Ge16H14BrNO2 [P21] by ML-HSE06 → estimated energy band gap 1.93 eV
triclinic Ca7MgTi16O40 [No. 1] by ML-r2SCAN+rVV10 → shear modulus μ 59 GPa
monoclinic SmBiTi2 [No. 11] by ML-r2SCAN+rVV10 → E_form -0.43 eV/atom
orthorhombic CdBe2Se3 [No. 43], In_Cd defect by an ML model of the study of a defect (r2SCAN, against HSE06's band edges, with one trapped carrier's self-interaction removed) (remark: further charges may be stable) → defect formation energy E_f (E_F at midgap, most favorable chemical potentials) 0.38 eV
LaAl0.5Y0.5O3/LaGa0.25Sc0.75O3, coherently strained to (001)-oriented PrScO3 by an ML model of a dielectric-dependent hybrid+SOC (remark: this method failed a lab check) → valence band step from LaGa0.25Sc0.75O3 to LaAl0.5Y0.5O3 -0.04 eV
triclinic Rb2Al2SbAs3Se10 [No. 2] by ML-r²SCAN → estimated energy band gap 1.94 eV
orthorhombic BaPtAl [No. 62], Va_Ba⁰ defect, Ba-rich chemical potentials by ML-r²SCAN → E_f 1.77 eV
amorphous Si64Co30Sr6 oxynitride with 36% N by ML-r2SCAN+rVV10 (remark: a learned potential made the glass) → gravimetric density 3.39 g/cm3
TaPb3–zirconia interface by ML-r²SCAN (remark: a learned potential made the glass; this method failed a lab check) → EWF 4.15 eV
HoY7O12 [C2221] by ML-r²SCAN (remark: without LO-TO splitting) → maximum zone-center phonon frequency (no LO-TO splitting) 615 cm^-1
hexagonal IrSi2 [No. 194], (21-30)-oriented surface by ML-r²SCAN → surface energy 1.52 J m-2
orthorhombic Ga3Ni24BiSb5P15 [No. 71], Va_Bi⁰ defect, Bi-rich chemical potentials by ML-r²SCAN → E_f 0.47 eV
monoclinic KAg3Se2 [No. 12], (201)-oriented surface, from the bulk band edges by ML-r²SCAN → ionization potential (IP) 4.28 eV
Ba4Mn2O7 [Cmce] by ML-r2SCAN+U → electron band mass 4.8 m_0
SrHf0.5Ti0.5O3/strontium zirconate, coherently strained to (001)-oriented KTaO3 by an ML model of a dielectric-dependent hybrid+SOC (remark: this method failed a lab check) → valence band step from SrZrO3 to SrHf0.5Ti0.5O3 0.30 eV
Na3HoP2 [P-3m1], interstitial Na by ML-HSE06 (remark: further charges may be stable; 4f levels left out) → (+/0) charge transition level above the VBM 1.18 eV